Task: estimate the ML-r2SCAN+rVV10 result for Ni2Si (101) (Co2Si structure) covered by CoAl (110) (remark: this method failed a lab check).
Answer: work of adhesion (at most twice the metal's surface energy) 4.01 J/m²

Q: What does ML-r2SCAN+rVV10 give for PtSi (011) (MnP structure) covered by Pt (111)?
A: The spacing is 1.73 Å.

Q: What does ML-DFT-r2SCAN give for Ga9In9Zr16 (P4/mmm, no. 123)?
A: The resistivity times mean free path is 26.3 ×10⁻¹⁶ Ω m².

Q: What does ML-r2SCAN shifted to the HSE06 gap give for SrGeOS (Pbcm, no. 57)?
A: The efficiency of an ideal solar cell 0.5 μm thick by direct absorption is 1.0 %.

Task: estimate the ML-r2SCAN+rVV10 with HSE06 band edges result for cubic LaAlO3 (100) on top of rhombohedral CaSnF6 (01-12).
Answer: conduction offset (film less substrate) 0.99 eV

Q: What does ML-r2SCAN with spin–orbit coupling give for Bi5In2Al3Mg3Sr2O20 (P-1, no. 2)?
A: The valence spin splitting coefficient α is 0.0000 eV Å.

Q: What does ML-r2SCAN+U shifted to the HSE06 gap give for Mo3O4F2 (Pc, no. 7)?
A: The efficiency of an ideal solar cell 0.5 μm thick by direct absorption is 23.2 %.

Q: What does ML-r2SCAN+rVV10 and r2SCAN give for InZn2AgPo4 (I-42m, no. 121)?
A: The mean longitudinal polar phonon is 17.1 meV.